Estimated by a model fitted to DFT

According to ML-predicted r²SCAN+rVV10, ZnCl2(010) (Pna2_1) on top of BaSnO3(110) (Pm-3m) has a W_sep of 1.18 J/m2.